These calculated values have been blurred a little, so none is exact

compound & space group & case & theory & remark & result \\
\hline
GeO2 & P3121 & H migration by the interstitial mechanism, α-quartz, charge +1 & approximate r2SCAN meta-GGA & - & energy barrier for three-dimensional migration 0.23 eV \\
orthorhombic yttrium(III) fluoride & - & Li$_{\mathrm{i}}$ migration, 1+ charge state & approximate HSE06 hybrid DFT & - & migration energy along [0 1 0] 0.83 eV \\
diamond-cubic carbon & - & La$_{\mathrm{i}}$ migration, 3+ charge state & approximate r2SCAN meta-GGA & In r2SCAN, with 2 unpaired electrons, a form that isn't compact lies up to 1.6 eV below the one that the barrier counts from & energy barrier for three-dimensional migration 3.14 eV \\
anatase titanium(IV) oxide & - & diffusion of the S$_{\mathrm{O}}$-V$_{\mathrm{O}}$ complex, 2+ charge state & approximate r2SCAN meta-GGA & - & energy barrier for three-dimensional migration 2.12 eV \\